cubic FrHgF3 (space group Pm-3m, no. 221), fluorine vacancy migration, ion charge: -1, path: the easiest / ML-HSE06 on a learned potential's paths / migration energy: 0.26 eV